These calculated values have been blurred a little, so none is exact.

Property: energy barrier for three-dimensional migration; system: migration of the Fe(Y)–V(Y) pair in Y2O3 (yttrium(III) oxide) (Ia-3, No. 206, bixbyite, q=-3, unpaired electrons: 5); approximate HSE06 value: 2.2 eV.
We consider Co interstitial migration in SnO (tin(II) oxide) (P4/nmm, No. 129, tetragonal, q=+1, unpaired electrons: 2), for which the approximate r2SCAN migration energy for two-dimensional diffusion in the (0 0 1) plane is 0.72 eV.
Approximate HSE06 puts the energy barrier for three-dimensional migration for H interstitial migration in CaF2 (calcium difluoride) (Fm-3m, No. 225, fluorite-type, q=-1) at about 0.5 eV.
Modelling Ta interstitial migration in HfO2 (hafnium dioxide) (P2_1/c, No. 14, monoclinic, q=+2, unpaired electrons: 1) with approximate r2SCAN, one finds that the barrier to migration in the [1 0 1] direction is about 3.4 eV.
With the approximate HSE06 functional, the energy barrier for three-dimensional migration for Au interstitial migration in C (carbon) (Fd-3m, No. 227, diamond-cubic, q=-1) works out to 7.44 eV.
We report the approximate HSE06 energy barrier for three-dimensional migration for Be migration by the vacancy mechanism in GaP (F-43m, zinc-blende, on Ga's site, paired with a vacancy of Ga, charge -4) (remark: The guest and the vacancy have formal charges of one sign, so they may repel, and be kept together only by the definition) as 1.99 eV.
For Sb interstitial migration in Sc2O3 (scandium(III) oxide) (Ia-3, No. 206, bixbyite, q=+1), approximate HSE06 gives the energy barrier for three-dimensional migration as about 2.12 eV.
In the case of Au migration by the interstitial mechanism in Cu2O (Pn-3m, cuprite, charge +1) (remark: The lowest form's or the saddle's largest moves, in the smaller cell and then in HSE06, add up to over 0.8 Å, so HSE06's value is less sure), the energy barrier for three-dimensional migration from approximate r2SCAN is 0.0 eV.
